# Values estimated by a neural network (not first-principles results)

Q: What does ML-r²SCAN give for melt-quenched amorphous Al<sub>84</sub>H<sub>16</sub> (at.%, density 2.285 g/cm³) (remark: a learned potential made the glass)?
A: The static dielectric constant is 15.4.

Q: What does ML-r²SCAN give for melt-quenched amorphous La<sub>2</sub>O<sub>3</sub>–Al<sub>2</sub>O<sub>3</sub>–Y<sub>2</sub>O<sub>3</sub>–TiO<sub>2</sub> (31.3 mol% La<sub>2</sub>O<sub>3</sub>, 27.8 mol% Al<sub>2</sub>O<sub>3</sub>, 14.8 mol% Y<sub>2</sub>O<sub>3</sub>, 26.1 mol% TiO<sub>2</sub>) (remark: a learned potential made the glass)?
A: The static dielectric constant is 18.4.

Task: estimate the ML-r²SCAN result for melt-quenched amorphous Sb<sub>69</sub>Se<sub>26</sub>S<sub>5</sub> (at.%) (remark: a learned potential made the glass).
Answer: static dielectric constant 40.7

Task: estimate the ML-r²SCAN result for amorphous Zr47Al23Ca22Si8 oxide (remark: a learned potential made the glass).
Answer: static dielectric constant 15.7